Machine-learning estimates, not calculations

With surrogate HSE06, we obtain for a nearest-neighbor pair of a vacant nitrogen site and nitrogen substituting for boron in h-BN (P63/mmc) a neutral-state association energy of 2.97 eV. Calculations on the 1NN complex of W on the Hf sublattice with interstitial Co in monoclinic HfO2 with surrogate HSE06 yield a fixed-charge binding energy (q = +3) of -0.12 eV. With ML-estimated HSE06, we obtain for Cl on S's site next to interstitial vanadium (V, which isn't a vacancy) in 2H-WS2 (P63/mmc) a binding energy for neutral defects (isolated defects minus complex) of 0.76 eV. Calculations on Se occupying one Si site next to H at an interstitial site in silicon with surrogate HSE06 yield an energy lowering upon pairing, Se_Si(0) + H_i(+1) → Se_Si–H_i(+1) of 1.77 eV. Calculations on C at a site normally held by O directly beside one Hf atom in place of a host La atom in hexagonal La2O3 (P-3m1) with ML-HSE06 yield a complex binding energy, C_O(+2) + Hf_La(+1) → C_O–Hf_La(+3) of 0.83 eV. Calculations on the H_i-Li_i complex in zinc-blende AlAs with surrogate HSE06 yield a binding energy with pair and constituents neutral of 2.41 eV. With surrogate HSE06, we obtain for Y on Zn's site next to interstitial Na in zinc-blende ZnTe a binding energy when E_F lies at the conduction band's bottom of 0.59 eV. Calculations on Ga on Sb's site next to interstitial Na in zinc-blende GaSb with ML-estimated HSE06 yield a binding energy evaluated at the valence band's top of 0.36 eV. Calculations on the first-neighbour pair formed by an extra Cr atom between lattice sites and one Ga atom in place of a host Si atom in beta-SiC with ML-estimated HSE06 yield a binding energy (positive if they attract) (Ga_Si(-1) + Cr_i(+2) → Ga_Si–Cr_i(+1)) of 1.39 eV. With surrogate HSE06, we obtain for substitutional Sr on the Ga site paired with a single H interstitial at nearest-neighbour distance in crystalline InGaZnO4, with Ga and Zn ordered in rows a binding energy at E_F = mid-gap of 0.72 eV. With ML-estimated HSE06, we obtain for the nearest-neighbour configuration of one Ca atom in place of a host Y atom and a single As atom replacing O in C-type Y2O3 an energy lowering upon pairing, As_O(+5) + Ca_Y(-1) → As_O–Ca_Y(+4) of 2.35 eV. Calculations on a Zr_Ga substitution beside a P atom occupying a Ga site in β-Ga2O3 (C2/m) with surrogate HSE06 yield a binding energy (positive if they attract) (between neutral defects) of 0.4 eV. Calculations on the Be_B-Ge_B pair in cubic BAs (F-43m) with ML-HSE06 yield a binding energy for Be_B(-1) + Ge_B(+1) → Be_B–Ge_B(0) of 0.44 eV. With ML-predicted HSE06, we obtain for an O vacancy beside Ca on the Be site in wurtzite BeO a binding energy in the neutral charge state of 1.98 eV. Calculations on the Na_i defect with Ba occupying one Si site as its nearest neighbour in α-quartz SiO2 (P3221) with ML-HSE06 yield an energy released by the reaction Ba_Si(-1) + Na_i(+1) → Ba_Si–Na_i(0) of 1.92 eV. Calculations on the S_C-Zn_C complex in C (Fd-3m) with ML-HSE06 yield a binding energy (attraction positive) for S_C(+1) + Zn_C(-1) → S_C–Zn_C(0) of 5.3 eV. Calculations on the nearest-neighbour configuration of Al at a site normally held by Si and the Be-on-Ge substitution in zinc-blende SiGe (an ordered alloy) with ML-predicted HSE06 yield a binding energy with pair and constituents neutral of -0.15 eV. With ML-estimated HSE06, we obtain for the Be_i-Li_i complex in rutile SnO2 a fixed-charge binding energy for Be_i(+2) + Li_i(+1) → Be_i–Li_i(+3) of -0.58 eV. With surrogate HSE06, we obtain for In on Ga's site next to Si on Ga's site in cubic GaAs a binding energy (positive if they attract) (Fermi level at the conduction band's bottom) of 0.02 eV. Calculations on a F_i interstitial next to a nickel interstitial in θ-Al2O3 with ML-HSE06 yield a complex binding energy for total charge +1 of 1.61 eV. Calculations on Sc substituting for In and Te at a site normally held by O on neighbouring sites in bixbyite In2O3 (Ia-3) with surrogate HSE06 yield a complex binding energy for total charge +4 of 0.69 eV. With ML-estimated HSE06, we obtain for the 1NN complex of P at a site normally held by O with Fe occupying one Zr site in monoclinic ZrO2 a fixed-charge binding energy for Fe_Zr(-1) + P_O(+2) → Fe_Zr–P_O(+1) of 2.07 eV. With ML-predicted HSE06, we obtain for Sn on Sr's site next to interstitial F in tetragonal SrTiO3 (I4/mcm) a pair binding energy (Sn_Sr(+2) + F_i(-1) → Sn_Sr–F_i(+1)) of 0.28 eV. With ML-predicted HSE06, we obtain for a Si_Zn substitution beside Cd in place of one Zn atom in wurtzite ZnO a binding energy of the neutral pair of 0.16 eV.